Neither calculated nor measured, every value below is a machine-learned model's estimate of what the named method would find. Some random noise has been added.

ML-estimated r2SCAN | a single Zn interstitial in the interfacial region of EuSi2/SiGe(001) (remark: an idealized interface) | dopant segregation energy (best interface site relative to the semiconductor interior, negative if the interface is preferred) | -2.46 eV
As for a substitutional P atom placed at the Ca5Si3-on-Ge(001) interface (remark: an idealized interface), the segregation energy per atom (most stable interface position minus a position inside the semiconductor) with ML-estimated r2SCAN comes out at -1.3 eV.
As for one Ru atom in an interstitial position at the interface between Er5Si3 (Mn5Si3 type) and Si(111) (remark: an idealized interface), the interfacial segregation energy (energy at the preferred interface site, taking the semiconductor interior as zero) with ML-estimated r2SCAN comes out at about -2.1 eV.
ML-estimated r2SCAN puts the interface segregation energy (lowest-energy interface site minus semiconductor bulk site) for the Pd2Ge/Si(111) heterointerface hosting Al at a site normally held by Si (remark: an idealized interface) at -1.7 eV.
For TiGe2 on Si(111) with substitutional Ga on the Si site at the interface (remark: an idealized interface), we find the ML-estimated r2SCAN interfacial segregation energy to be -1.2 eV.
Evaluating the solute segregation energy (energy with the dopant at its preferred interface site less that with it in the semiconductor) for Bi on the Si sublattice at the interface of ErSb on Si(110) (remark: an idealized interface) with ML-estimated r2SCAN gives -2.1 eV.
For an extra Au atom between lattice sites located at the Si(001)/Cd boundary (remark: an idealized interface), the energy of segregation (dopant at the optimal interface site minus dopant in the semiconductor) at the ML-estimated r2SCAN level of theory is about -2.5 eV.
Note that the ML-estimated r2SCAN best-site segregation energy for an interface between Al and Si(111) containing one Ge atom in place of a host Si atom (remark: an idealized interface) is 0.0 eV.
For one Sc atom in an interstitial position at the interface between Nb3Pt and Si(110) (remark: an idealized interface), ML-estimated r2SCAN gives the dopant segregation energy as about -1.9 eV.
The ML-estimated r2SCAN number for the segregation energy (best interface site versus semiconductor bulk, negative values favour pile-up) of the Sn-on-Si substitution placed at the ZrIr2-on-Si(001) interface (remark: an idealized interface) is -0.4 eV.
Checked the ML-estimated r2SCAN energy of segregation (dopant at the optimal interface site minus dopant in the semiconductor) for interstitial B at the interface of Ge(111) with an overlayer of La5Si3 (remark: an idealized interface) and got about -4.4 eV.
